# Surrogate-model predictions for possibly hypothetical materials

Task: estimate the ML-r²SCAN+rVV10 with HSE06 band edges result for a film of tetragonal CsN<sub>3</sub>(110) on TiO<sub>2</sub>(101) [P4<sub>2</sub>/mnm], lattice match 4.
Answer: valence offset (film less substrate) 1.61 eV

Q: What does ML-r2SCAN give for amorphous Al82W18 oxynitride with 91% N (remark: a learned potential made the glass)?
A: The static dielectric constant is 12.4.

Task: estimate the ML-r²SCAN+rVV10 with HSE06 band edges result for MoSe<sub>2</sub> monolayer supported on VS<sub>2</sub> (remark: this method failed a lab check).
Answer: electron barrier 1.51 eV

Task: estimate the ML-r²SCAN+rVV10 result for paired Bi-on-Al and Al-on-Bi antisites in Ba<sub>14</sub>Al<sub>7</sub>GeBi<sub>7</sub>Se<sub>35</sub>S<sub>2</sub> (Pnma) (charge: 0).
Answer: energy to exchange two nearby atoms 1.33 eV

Q: What does ML-r2SCAN give for the Ta<sub>2</sub>PbNa<sub>2</sub>O<sub>8</sub>(01-12) surface (R-3m)?
A: The surface energy is 0.64 J/m2.

Q: What does ML-RPBE give for the Mo<sub>6</sub>TlS<sub>8</sub>(10-11) surface (R-3)?
A: The adsorption energy of CO by RPBE is -1.01 eV.

Q: What does ML-r2SCAN give for the CdMg<sub>5</sub>S<sub>6</sub>(11-20) surface (P31m)?
A: The surface energy is 0.58 J/m2.

Q: What does ML-HSE06+SOC give for the In<sub>0.1875</sub>Ga<sub>0.8125</sub>As<sub>0.3125</sub>Sb<sub>0.6875</sub>/InAs<sub>1−x</sub>P<sub>x</sub> (x = 0.5625) heterojunction, strained to InP (001) (remark: this method failed a lab check)?
A: The hole barrier from the first layer into the second is 0.82 eV.

Task: estimate the ML-r²SCAN+rVV10 with HSE06 band edges result for interstitial Si in Si<sub>19</sub>As<sub>4</sub> (P3m1) (remark: further charges may be stable).
Answer: transition level above valence band (+1/0) 0.54 eV

Task: estimate the ML-r2SCAN result for Cd<sub>3</sub>Ag<sub>2</sub>P<sub>10</sub> (R3m).
Answer: estimated band gap 0.94 eV

Task: estimate the ML-r²SCAN+rVV10 result for InPrBr<sub>6</sub> (C2).
Answer: mean electron mass 0.95 m_e

Task: estimate the ML-r²SCAN, quasi-harmonic to first order result for Sc<sub>2</sub>MgO<sub>4</sub> (Pnma).
Answer: mean linear thermal expansion at 300 K by r2SCAN 11.0 10⁻⁶/K

Task: estimate the ML-r²SCAN+rVV10 result for a neutral Bi vacancy in AgBi<sub>3</sub>Se<sub>2</sub> (P-3m1) (Bi-rich).
Answer: defect formation energy 0.59 eV

Q: What does ML-r²SCAN+rVV10 give for the interface between Fe(110) and SrSnO<sub>3</sub>(001) (remark: this method failed a lab check)?
A: The work of separation is 2.56 J/m².

Task: estimate the ML-r²SCAN+rVV10 result for hexagonal MoP(0001) on top of orthorhombic Au<sub>2</sub>O<sub>3</sub>(010) (remark: this method failed a lab check).
Answer: work of separation 5.33 J/m²

Q: What does ML-r²SCAN+U and PBEsol+U give for ScMn<sub>2</sub>SbO<sub>6</sub> (C2/c)?
A: The electronic permittivity is 4.35.